ML estimates for real and hypothetical materials (not first-principles results).

Q: What does ML-r2SCAN give for Nb2Mn3Al (space group P63/mmc)?
A: The relative change in magnetic moment per unit volumetric strain, (dM/M)/(dV/V) is 1.89.